Machine-learning estimates, not calculations

film of ScB₂ (101̄1) on V₃Sb (100) / ML-estimated r2SCAN+rVV10 / work of separation 3.4 J/m²
film of LaCd (110) on Pt (111) / ML-estimated r2SCAN+rVV10 / work of separation 4 J/m²
film of CuSe₂ (010) on Sr₂NI (101̄4) / ML-estimated r2SCAN+rVV10 (remark: this method failed a lab check: work of separation) / work of separation 0.9 J/m²
Nb₂C (011̄2) (anti-CdI2 type)–Cu₃Au (111) interface / ML-estimated r2SCAN+rVV10 (remark: this method has passed no lab check, and failed one on pairs that react) / work of separation 3.1 J/m²